Learned estimates of DFT results for known or invented materials (not simulated directly).

At the ML-hybrid DFT (HSE06) level, rhombohedral GdBiO3 (R-3) shows an estimated band gap of 3.90 eV. At the ML-hybrid DFT (HSE06) level, triclinic SbGa(MoO3)3 (P-1) shows an estimated band gap of 1.69 eV. According to ML-hybrid DFT (HSE06), trigonal IrSe2O8 (P-3m1) has an estimated band gap of 1.36 eV. At the ML-hybrid DFT (HSE06) level, monoclinic K4RbReO6 (C2/m) shows an estimated band gap of 3.71 eV. According to ML-hybrid DFT (HSE06), orthorhombic Ac5AlAs4 (Cmcm) has an estimated band gap of 0.00 eV. At the ML model of an optimally tuned hybrid with spin-orbit coupling level, tetragonal Zn2Al2S5 (I-4m2) shows an estimated band gap of 4.06 eV. At the ML-hybrid DFT (HSE06) level, LiNiSbO4 (P4122) shows an estimated band gap of 3.79 eV. According to ML-hybrid DFT (HSE06), Cu3NbCa2S2 (Cmm2) has an estimated band gap of 0.00 eV. At the ML-DD-r2SCANH with spin-orbit coupling level, tetragonal ZnSiTeO6 (P4_2nm) shows an estimated band gap of 4.67 eV. At the ML-hybrid DFT (HSE06) level, monoclinic K2Mo2O7 (C2/m) shows an estimated band gap of 5.26 eV. At the ML-G0W0 with spin-orbit coupling level, monoclinic Sr8Ce3Th5As4P12 (C2/c) shows an estimated band gap of 1.00 eV. At the ML-HSE06+D3 level, rhombohedral Y2SnI2 (R-3m) shows an estimated band gap of 0.29 eV. At the ML-hybrid DFT (HSE06) level, tetragonal MgGeSb2 (P-4m2) shows an estimated band gap of 0.00 eV. At the ML-hybrid DFT (HSE06) level, rhombohedral Zn2Ga2S5 (R3m) shows an estimated band gap of 0.83 eV. According to ML-hybrid DFT (HSE06), monoclinic Fe2Ge2O7 (C2/m) has an estimated band gap of 3.95 eV. According to ML-hybrid DFT (HSE06), HgGe12HN14ClO7 (Pbcm) has an estimated band gap of 3.39 eV. At the ML-hybrid DFT (HSE06) level, tetragonal ordered Sn0.125Ge0.75Si0.125 (I-42m) shows an estimated band gap of 0.65 eV. According to ML-hybrid DFT (HSE06), trigonal Ba9Pb3N2 (P-3m1) has an estimated band gap of 0.00 eV. According to ML-hybrid DFT (HSE06), triclinic Se15H10Br2O (P-1) has an estimated band gap of 2.42 eV. At the ML-hybrid DFT (HSE06) level, orthorhombic Ba3Ga5CuO12 (P2_12_12_1) shows an estimated band gap of 2.81 eV. According to ML-hybrid DFT (HSE06), monoclinic MgNbGa2 (P2_1/c) has an estimated band gap of 0.00 eV. According to ML-hybrid DFT (HSE06), monoclinic MnAs2Te4 (C2/m) has an estimated band gap of 0.85 eV. At the ML-hybrid DFT (HSE06) level, orthorhombic AlGe2AsO8 (Immm) shows an estimated band gap of 3.35 eV. At the ML-hybrid DFT (HSE06) level, cubic TlAg3ZrTe4 (P-43m) shows an estimated band gap of 2.21 eV. According to ML-hybrid DFT (HSE06), Al3InAu4S12 (Pna21) has an estimated band gap of 2.14 eV. According to ML-hybrid DFT (HSE06), Nb2SnC (P-3m1) has an estimated band gap of 0.00 eV. According to ML-hybrid DFT (HSE06), orthorhombic Li2AgCuS2 (Ibam) has an estimated band gap of 2.60 eV. According to ML-hybrid DFT (HSE06), orthorhombic BeFeAsSe (Cmc2_1) has an estimated band gap of 1.28 eV. According to ML-hybrid DFT (HSE06), trigonal B2AsS (P-3m1) has an estimated band gap of 1.93 eV. According to ML-HSE06+D3, Si(SO3)2 (P42/m) has an estimated band gap of 6.17 eV. At the ML-hybrid DFT (HSE06) level, trigonal Ca6N3H2Br (P-3m1) shows an estimated band gap of 3.20 eV. According to ML-hybrid DFT (HSE06), RbK3Tl4Br8 (R-3m) has an estimated band gap of 4.06 eV.